{"formula": "MgZnGa3", "sg": "P21/m", "case": "(10-1) surface", "xc": "ML-RPBE", "E_ads(H) from RPBE [eV]": 0.3}
{"formula": "OGa3", "sg": "I4/mmm", "case": "(112) surface", "xc": "ML-BEEF-vdW, on RPBE's structures", "O adsorption energy (BEEF-vdW) [eV]": 0.0}
{"formula": "HfZr2Al6Sn3(11-21) surface", "sg": "P-3m1", "xc": "ML-RPBE", "CH3 adsorption energy using the revised PBE functional of Hammer, Hansen and Nørskov [eV]": 0.4}
{"formula": "Li2MgSiS4(010) surface", "sg": "Pmn2_1", "xc": "ML-RPBE", "CO adsorption energy using the revised PBE functional of Hammer, Hansen and Nørskov [eV]": -0.2}
{"formula": "Ca3Mg7Ag2", "sg": "R-3m", "case": "(01-12) surface", "xc": "an ML model of the study of adsorption in HSE06+D4 (starting from r2SCAN's structures)", "adsorption energy of oxygen from HSE06 with the D4 dispersion correction [eV]": -2.7}
{"formula": "BS(01-12) surface", "sg": "R-3m", "xc": "an ML model of the study of adsorption in HSE06 (starting from r2SCAN's structures)", "energy of adsorption of CO from the Heyd–Scuseria–Ernzerhof (HSE06) functional [eV]": -0.8}
{"formula": "SrCaRh2Si2", "sg": "P4mm", "case": "(110) surface", "xc": "ML-DFT-r2SCAN", "DFT-r2SCAN adsorption energy of atomic oxygen [eV]": -2.1}
{"formula": "La3GaO6(100) surface", "sg": "Cmc2_1", "xc": "ML-RPBE", "E_ads(O) from RPBE [eV]": 1.7}
{"formula": "TiAs(10-10) surface", "sg": "P6_3/mmc", "xc": "ML-RPBE", "E_ads(H) from RPBE [eV]": -0.4}
{"formula": "Bi4OSe5", "sg": "P21/m", "case": "(30-1) surface", "xc": "ML-RPBE", "E_ads(H) from RPBE [eV]": 0.4}
{"formula": "TaBeGa(21-30) surface", "sg": "P-6m2", "xc": "an ML model of the study of adsorption in HSE06+D4 (starting from r2SCAN's structures)", "adsorption energy of fluorine from HSE06 with the D4 dispersion correction [eV]": -2.2}
{"formula": "Mn2Pd3Pb(130) surface", "sg": "Pmmm", "xc": "an ML model of the study of adsorption in HSE06 (starting from r2SCAN's structures)", "ΔE_S* (HSE06) [eV]": -1.5}
{"formula": "NiNb2N4(100) surface", "sg": "Pbam", "xc": "ML-RPBE", "E_ads(O) from RPBE [eV]": 1.1}
{"formula": "CaF2-type UN2(111) surface", "xc": "an ML model of the study of adsorption in HSE06 (starting from r2SCAN's structures)", "ΔE_H* (HSE06) [eV]": -1.3}
{"formula": "Ni9CuGe2(104) surface", "sg": "P4/mmm", "xc": "ML-RPBE", "E_ads(N) from RPBE [eV]": -0.1}
{"formula": "FeV2O6(100) surface", "sg": "C2/m", "xc": "an ML model of the study of adsorption in HSE06 (starting from r2SCAN's structures)", "energy of adsorption of NH3 from the Heyd–Scuseria–Ernzerhof (HSE06) functional [eV]": -0.9}
{"formula": "Sr4ZnIn2(10-14) surface", "sg": "R-3m", "xc": "an ML model of the study of adsorption in HSE06+D4 (starting from r2SCAN's structures)", "adsorption energy of nitrogen from HSE06 with the D4 dispersion correction [eV]": -0.6}
{"formula": "CoPd6(111) surface", "sg": "C2/m", "xc": "ML-DFT-r2SCAN", "DFT-r2SCAN adsorption energy of atomic hydrogen [eV]": -0.6}
{"formula": "La2Ir2Cu(001) surface", "sg": "Immm", "xc": "ML-RPBE", "OOH adsorption energy using the revised PBE functional of Hammer, Hansen and Nørskov [eV]": 1.6}
{"formula": "HfGeO4(001) surface", "sg": "I4_1/a", "xc": "an ML model of the study of adsorption in HSE06 (starting from r2SCAN's structures)", "energy of adsorption of H2O from the Heyd–Scuseria–Ernzerhof (HSE06) functional [eV]": -0.9}
{"formula": "MnIrP8", "sg": "P-1", "case": "(100) surface", "xc": "ML-DFT-r2SCAN", "NH3 adsorption energy (r2SCAN) [eV]": -1.0}
{"formula": "TaInAl2(101) surface", "sg": "I4/mmm", "xc": "ML-RPBE", "E_ads(N) from RPBE [eV]": -1.2}
{"formula": "TaRhTe4(210) surface", "sg": "Pmn2_1", "xc": "an ML model of the study of adsorption in HSE06+D4 (starting from r2SCAN's structures)", "E_ads of CO (HSE06+D4) [eV]": -1.1}
{"formula": "Sr2YCuNi2Mo2O12(001) surface", "sg": "P2_1", "xc": "ML-RPBE", "E_ads(S) from RPBE [eV]": -0.1}
{"formula": "Ba2Ge2Bi5P(20-1) surface", "sg": "C2/m", "xc": "an ML model of the study of adsorption in HSE06 (starting from r2SCAN's structures)", "energy of adsorption of CO from the Heyd–Scuseria–Ernzerhof (HSE06) functional [eV]": -0.2}
{"formula": "Sm2MgTiO6(112) surface", "sg": "Pmm2", "xc": "ML-DFT-r2SCAN", "DFT-r2SCAN adsorption energy of atomic oxygen [eV]": 1.8}
{"formula": "BaAcGaO4(120) surface", "sg": "P2_12_12_1", "xc": "an ML model of the study of adsorption in HSE06+D4 (starting from r2SCAN's structures)", "adsorption energy of fluorine from HSE06 with the D4 dispersion correction [eV]": -0.4}
{"formula": "MgCu3Ru2(11-20) surface", "sg": "P-3m1", "xc": "an ML model of the study of adsorption in HSE06+D4 (starting from r2SCAN's structures)", "adsorption energy of hydrogen from HSE06 with the D4 dispersion correction [eV]": -0.9}
{"formula": "Pd5Te3(111) surface", "sg": "Cmmm", "xc": "ML-DFT-r2SCAN", "DFT-r2SCAN adsorption energy of atomic sulfur [eV]": -0.2}
{"formula": "CuNi4Au(131) surface", "sg": "Cmcm", "xc": "ML-RPBE", "E_ads(S) from RPBE [eV]": -1.6}
{"formula": "FeGa2Sn(010) surface", "sg": "C222_1", "xc": "an ML model of the study of adsorption in HSE06 (starting from r2SCAN's structures)", "ΔE_S* (HSE06) [eV]": -1.0}
{"formula": "Fe6SnSi(001) surface", "sg": "P4/mmm", "xc": "ML-RPBE", "CO adsorption energy using the revised PBE functional of Hammer, Hansen and Nørskov [eV]": -1.5}